Surrogate-model predictions

hexagonal NbSi$_{2}$(0001) on top of α-Al(111); surrogate r2SCAN+rVV10; ideal work of separation: 3.09 J/m2
orthorhombic Ca$_{2}$Sn(100) on top of orthorhombic MgSiN$_{2}$(100); surrogate r2SCAN+rVV10; ideal work of separation: 1.46 J/m2
Pm-3m YB6 (110)/Fm-3m Rb2PtCl6 (110) junction; surrogate r2SCAN+rVV10 (remark: this method failed a lab check: work of separation); ideal work of separation: 0.76 J/m2
Imm2 Cu2SnTe3(101) on Cmc21 MoP2(021); surrogate r2SCAN+rVV10; ideal work of separation: 1.24 J/m2
I4/mmm NbPd3(101) on R-3m RbSmO2(0001); surrogate r2SCAN+rVV10 (remark: this method failed a lab check: work of separation); ideal work of separation: 0.68 J/m2
cubic ZrRu(100) on top of tetragonal Zr$_{3}$GeO$_{8}$(001); surrogate r2SCAN+rVV10 (remark: this method failed a lab check: work of separation); ideal work of separation: 3.95 J/m2
hexagonal Cr$_{2}$AlC(10$\bar{1}$0) on top of rhombohedral NiS(11$\bar{2}$0); surrogate r2SCAN+rVV10; ideal work of separation: 1.7 J/m2
monoclinic Nb$_{2}$Se$_{3}$(10$\bar{1}$) on top of bcc Li(100); surrogate r2SCAN+rVV10; ideal work of separation: 1.6 J/m2
orthorhombic AuSn$_{4}$(001) on top of tetragonal Sn(101); surrogate r2SCAN+rVV10; ideal work of separation: 0.99 J/m2
P63/mmc ZrNi3(0001) on F-43m AlSb(111)B; surrogate r2SCAN+rVV10 (remark: this method failed a lab check: work of separation); ideal work of separation: 2.23 J/m2
Fm-3m ZrB12(100) on I-42m NiSi3P4(100); surrogate r2SCAN+rVV10 (remark: this method failed a lab check: work of separation); ideal work of separation: 2.42 J/m2
P-6m2 WN(10-10) on Pnma LaAsTe(001); surrogate r2SCAN+rVV10 (remark: this method failed a lab check: work of separation); ideal work of separation: 0.96 J/m2